Learned estimates of DFT results for known or invented materials (not calculations)

When trigonal ordered TaTe$_{0.5}$S$_{3.5}$ (No. 164) is calculated with ML-HSE06 hybrid DFT, the estimated band gap is 0.14 eV.

When orthorhombic HfPN$_3$ (No. 38) is calculated with ML-HSE06 hybrid DFT, the estimated band gap is 2.48 eV.